Estimates, from a fitted model

# ML-estimated bandgap [electron volts]; ML-estimated Debye temperature [kelvin]; ML-estimated thermal conductivity [W/(m K)]; ML-estimated enthalpy of formation [eV per atom]
CoNi2GeSe4 [I-42m]: 0.83 250 2.00 -0.35
Cu2SeO3: 2.48 270 1.70 -0.76
Gd2Se0.95S0.05O2: 3.63 340 4.69 -3.50
AlBiSeIBr3: 1.90 130 0.409 -0.87
RbNa8(Sc7O12)3: 5.28 600 4.02 -3.46
K8SiCl4: 1.35 200 0.86 -1.31
K2.4Rb0.6LaP2S8: 3.42 210 0.79 -1.29
Na7P3S11: 3.47 270 1.29 -1.02